| Compound | Space group | Case | Functional | Remark | Result |
|---|---|---|---|---|---|
| a-Al2O3–SiO2–La2O3 (53.2 mol% Al2O3, 38.7 mol% SiO2, 8.1 mol% La2O3) | - | - | ML-r2SCAN+rVV10 | a learned potential made the glass | Young's modulus 113 GPa |
| Ti | Fmmm | neutral Ti vacancy, Ti-rich | ML-r²SCAN | - | formation energy 2.18 eV |
| RbHoSe2 (10-14) with a NaI (110) overlayer | - | - | ML-r2SCAN+rVV10 with HSE06 band edges | 4f levels left out | valence offset (film less substrate) -1.06 eV |
| Ge2N2O | Cmc21, no. 36 | (110) surface plane | ML-r²SCAN | - | ionization energy 6.96 eV |
| titanium containing dissolved gold at 450 kelvin | - | - | ML-r²SCAN | - | free energy of segregation to grain boundaries -0.35 eV |
| Cu2MgTa2 | C2/m, no. 12 | (001) surface plane | ML-r²SCAN | - | surface energy 1.09 J/m2 |
| Ga3BC3 | P63cm | - | ML-r²SCAN | - | formation energy 0.10 eV/atom |
| TaSn2 on top of GaSb (001) | - | - | ML-r²SCAN | - | interface energy 0.84 J/m² |